ML estimates for known or invented materials (not simulated directly).

[ML-DFT-HSE06] In2Sr2O5 [Ima2, #46]: estimated bandgap energy = 2.3 eV
[ML-DFT-HSE06] CoY3O6 [C2/c, #15]: estimated bandgap energy = 3.0 eV
[ML-DFT-HSE06] CsNa2P [Pmmn]: estimated bandgap energy = 0.9 eV
[ML-DFT-HSE06] Rb2Ge5As6 [I-43m, #217]: estimated bandgap energy = 1.1 eV
[ML-DFT-HSE06] MoAgKS4 [I-4, #82]: estimated bandgap energy = 1.9 eV
[ML-DFT-HSE06] GaIn7N8 [Cm]: estimated bandgap energy = 0.9 eV
[ML-DFT-HSE06] BiNaRb2Br6 [P21/c, #14]: estimated bandgap energy = 4.2 eV
[ML-DFT-HSE06] Cu2Ti3NbP6O24 [R3, #146]: estimated bandgap energy = 1.2 eV
[ML-DFT-HSE06] yttrium tantalate [I41md, #109]: estimated bandgap energy = 5.0 eV
[ML-DFT-HSE06] Mn2RhY [I-4m2, #119]: estimated bandgap energy = 0.0 eV
[ML-evGW0] LiLuS2 [R-3m]: estimated bandgap energy = 3.9 eV
[ML-DFT-HSE06] Mg3ZnTe4 [I-42m]: estimated bandgap energy = 3.0 eV
[ML-DFT-HSE06] CaSc2IrO6 [C2/c]: estimated bandgap energy = 1.6 eV
[ML-HSE06 with spin-orbit coupling] MgSc2ZnGeS7 [Pmma]: estimated bandgap energy = 1.5 eV
[ML-DFT-HSE06] AlInRb2Se4 [C2, #5]: estimated bandgap energy = 3.2 eV
[ML-DFT-HSE06] MgNaRbGeO4 [Pca21, #29]: estimated bandgap energy = 5.3 eV